Machine-learning estimates, not calculations

Task: estimate the ML-estimated r2SCAN+rVV10 result for Ir(001) on HfSi2(101) (C49 structure) (remark: this method has passed no lab check, and failed one on pairs that react).
Answer: work of separation 5.13 J/m²

Q: What does ML-estimated r2SCAN+rVV10 give for a monoclinic NbTe2 (10-1)/fcc Co (111) stack?
A: The work of separation is 1.48 J/m².

Task: estimate the ML-estimated r2SCAN+rVV10 result for an orthorhombic CaTi2O4 (001)/tetragonal Ta2Si (101) stack.
Answer: work of separation 2.5 J/m²

Q: What does ML-estimated r2SCAN+rVV10 give for Tl (0001) on top of TiSi2 (111) (C54 type) (remark: this method has passed no lab check, and failed one on pairs that react)?
A: The work of separation is 1.02 J/m².

Q: What does ML-estimated r2SCAN+rVV10 give for a trigonal BaMg2P2 (10-11)/monoclinic HfO2 (10-1) stack?
A: The work of separation is 1.21 J/m².

Q: What does ML-estimated r2SCAN+rVV10 give for a trigonal MgAl2C2 (0001)/trigonal TiS2 (0001) stack?
A: The work of separation is 1.42 J/m².

Q: What does ML-estimated r2SCAN+rVV10 give for a B2 TiTc (110)/NaTl-type LiGa (110) stack?
A: The work of separation is 3.28 J/m².

Task: estimate the ML-estimated r2SCAN+rVV10 result for a tetragonal Sr2TiO4 (001)/cubic BaZrO3 (100) stack.
Answer: work of separation 1.15 J/m²

Task: estimate the ML-estimated r2SCAN+rVV10 result for Pm-3m YAg(110) on Pm-3m SrTl(110).
Answer: work of separation 1.53 J/m²

Q: What does ML-estimated r2SCAN+rVV10 give for a hexagonal CdS (0001)A/trigonal BaMg2P2 (0001) stack?
A: The work of separation is 1.18 J/m².

Task: estimate the ML-estimated r2SCAN+rVV10 result for a hexagonal TaS2 (0001)/tetragonal V3B2 (201) stack.
Answer: work of separation 2.19 J/m²

Q: What does ML-estimated r2SCAN+rVV10 give for P42/mnm MoO2(100) on P21/m TaSe3(001)?
A: The work of separation is 0.29 J/m².

Q: What does ML-estimated r2SCAN+rVV10 give for P4/mmm TiAlN2(001) [rock salt (100)] on Pm-3m Sc3InN(100)?
A: The work of separation is 2.27 J/m².

Q: What does ML-estimated r2SCAN+rVV10 give for Ce(111) on Ta-ended Ta2B(001) (CuAl2 structure) (remark: this method has passed no lab check, and failed one on pairs that react)?
A: The work of separation is 3.13 J/m².

Q: What does ML-estimated r2SCAN+rVV10 give for Pmmn Cu3Sn(001) on P4/nmm CaHBr(001) (remark: this method failed a lab check: work of separation)?
A: The work of separation is 0.23 J/m².

Q: What does ML-estimated r2SCAN+rVV10 give for Pnnm PtO2(010) on Pm-3m SrTiO3(110)?
A: The work of separation is 2.1 J/m².